Estimated by a model fitted to DFT

Formula & Symmetry & Case & Theory & Result \\
\hline
hexagonal La2O3 & P-3m1 & Y in place of one La atom next to a F interstitial & ML-HSE06 & reaction energy gain for Y_La(0) + F_i(-1) → Y_La–F_i(-1) 0.23 eV \\
wurtzite GaN & - & Sc on Ga's site next to Ti on Ga's site & estimated HSE06 & binding energy with the Fermi level at mid-gap 0.13 eV \\
bulk hexagonal BN & - & Sn on B's site next to interstitial C & ML-estimated HSE06 & reaction energy gain for Sn_B(+1) + C_i(0) → Sn_B–C_i(+1) 1.01 eV \\
germanium & - & 1NN complex of a single In atom replacing Ge with one Br atom in place of a host Ge atom & estimated HSE06 & complex binding energy, Br_Ge(+2) + In_Ge(-1) → Br_Ge–In_Ge(+1) 1.27 eV \\
α-Al2O3 & - & nearest-neighbor pair of lithium replacing an aluminum atom and carbon replacing an oxygen atom & ML-estimated HSE06 & binding energy (positive if they attract) (C_O(-1) + Li_Al(-2) → C_O–Li_Al(-3)) -1.32 eV \\
cubic In2O3 & - & nearest-neighbour configuration of the Mg-on-In substitution and Cl on the O sublattice & ML-estimated HSE06 & binding energy of the complex formed via Cl_O(+1) + Mg_In(-1) → Cl_O–Mg_In(0) 0.85 eV \\
zircon (ZrSiO4) & - & complex of a single In atom replacing Si and the Mn_Zr substitutional defect at nearest-neighbour separation & ML-HSE06 & binding energy (positive if they attract) (In_Si(-1) + Mn_Zr(-1) → In_Si–Mn_Zr(-2)) -0.03 eV \\
In0.5Ga0.5As, with In and Ga in alternate (001) planes (the real alloy is mostly random) & - & Na interstitial and a single Mg atom replacing In on neighbouring sites & estimated HSE06 & binding energy in the neutral charge state 0.95 eV \\
wurtzite AlN & - & complex of a Be_Al substitution and an iron atom occupying an aluminum site & surrogate HSE06 & binding energy (positive if they attract) (between neutral defects) 0.29 eV \\
diamond cubic Si & No. 227 & pair made of vanadium at an interstitial site and a substitutional silver impurity & surrogate hybrid DFT (HSE06) & binding energy (positive if they attract) (Ag_Si(-1) + vanadium_i(0) → Ag_Si–vanadium_i(-1)) 1.91 eV \\
low quartz (SiO2) & - & complex of an Y atom occupying a Si site and a vacancy on the O site & ML-predicted HSE06 & pair binding energy (Y_Si(-1) + v_O(0) → Y_Si–v_O(-1)) 0.88 eV \\
β-Si3N4 & - & first-neighbour pair formed by Y at a site normally held by Si and Mg on the Si sublattice & ML-predicted HSE06 & complex binding energy with E_F at the valence band's top 1.4 eV \\